About these data: all values are estimated by a machine-learned model of the named method and are neither calculated nor measured. Some random noise has been added.

The value we adopt for the ML-estimated r2SCAN interface segregation energy of the Cu/SiGe(110) heterointerface hosting the As_Si substitutional defect (remark: an idealized interface) is -1.23 eV.
Estimated segregation energy (final minus initial energy as the dopant leaves the semiconductor interior for the best interface site) for Ta at an interstitial site at the interface of SiGe(110) with an overlayer of Mg (hcp) (remark: an idealized interface) (ML-estimated r2SCAN): -1.2 eV.
For a single Ge atom replacing Ga immediately neighbouring Si substituting for O in crystalline InGaZnO4, with Ga and Zn ordered in rows, the ML-estimated HSE06 binding energy (separated minus paired, all defects neutral) is 0.90 eV.
With the ML-estimated HSE06 functional, the defect-defect binding energy for a pair of adjacent defects in AlN comprising Au substituting for Al and an interstitial H atom (remark: all defects neutral) works out to 4.76 eV.
According to ML-estimated r2SCAN+rVV10, the relaxed work of adhesion for the interface between Mo(110) and C-ended ζ-Fe2N-type W2C(110) containing 6.3e14 C atoms per square centimetre (remark: this method has passed no lab check, and failed one on pairs that react) equals 3.61 J/m².
The short answer is that the ML-estimated HSE06 defect-pair binding energy (all species neutral, positive for attraction) for an interstitial Ru atom directly beside Fe at a site normally held by Ge in Ge (Fd-3m) is about 1.7 eV.
The ML-estimated HSE06 number for the neutral-pair binding energy (positive when the pair is more stable than its separate neutral parts) of a complex of an interstitial Hf atom and an interstitial Na atom at nearest-neighbour separation in germanium is 0.8 eV.
In this work, the work of separation (relaxed, with the impurity staying on whichever surface gives the lower energy) for TiO2(110) (rutile structure) coated with Cu3Au(111), with 7.3 atoms/nm² of N at the boundary (remark: this method failed a lab check: a work of adhesion's change between two substrates) at the ML-estimated r2SCAN+rVV10 level is about 0.4 J/m².
Going by ML-estimated r2SCAN, the dopant segregation energy (positive if the dopant prefers the semiconductor interior to every interface site) for the Zr5Te4 (relaxed from COD 8101423)/Si(001) heterointerface hosting an extra Zr atom between lattice sites (remark: an idealized interface) should be -2.57 eV.
The best-site segregation energy that ML-estimated r2SCAN assigns to As at a site normally held by Si at the interface of TiAl (L10) on Si(001) (remark: an idealized interface) is -0.68 eV.
Note that the ML-estimated r2SCAN dopant segregation energy for Hf at an interstitial site in the interfacial region of Ta/Si(110) (remark: an idealized interface) is about -2.8 eV.
With ML-estimated HSE06, the binding energy (energy released when two neutral defects form a neutral pair) for a single S interstitial and P on the Si sublattice side by side in β-Si3N4 is 3.5 eV.
Note on Ag on Si(110) with the As_Si substitutional defect at the interface (remark: an idealized interface): dopant segregation energy (positive if the dopant prefers the semiconductor interior to every interface site) with ML-estimated r2SCAN is -0.9 eV.
Going by ML-estimated HSE06, the neutral binding energy (referenced to the two isolated neutral defects, positive if pairing is favoured) for Bi at a site normally held by P in the first coordination shell of Y substituting for In in zinc-blende InP should be 0.03 eV.
Evaluating the sequential binding energy (energy with which the preformed neutral cluster holds one further neutral interstitial) for the complex formed when interstitial F joins the Bi2V complex in germanium with ML-estimated HSE06 gives about 2.0 eV.
